Near room temperature, the ML-estimated band gap energy of Cu2O0.8S0.2 is 1.9 eV.